## Au9Hf2O14Rb15Sn4 [#14]
ML-HSE06 results
predicted E_gap: 1.59 eV

## Y2CoSe4 [Fd-3m]
ML-GW (G0W0@HSE06) results
predicted E_gap: 2.09 eV

## BiCaHf [#74]
ML-HSE06 results
predicted E_gap: 0.00 eV

## H3N7Na4O21 [#1]
ML-HSE06 results
predicted E_gap: 4.89 eV